Machine-learning estimates, not calculations

- crystalline InGaZnO4, with Ga and Zn ordered in rows, Na_In-F_i pair: ML-estimated HSE06 (remark: shallow levels aren't counted) E(+1/0) − E_VBM 0.46 eV
- litharge-type SnO, nearest-neighbour configuration of Y at a site normally held by Sn and Si at a site normally held by O: ML-predicted HSE06 (remark: shallow levels aren't counted) +3/+2 level, VBM-referenced 0.11 eV